Neural-network predictions for possibly hypothetical materials (not first-principles results).

formula	symmetry	method	result
Sr11Ru12C18	I-43m	ML-r²SCAN	α_s (opaque sample) 58 %
intermetallic Nb2NiRuSn2	I-42d, #122	ML-r²SCAN	maximum longitudinal piezoelectric coefficient e_33* 1.4 C m⁻²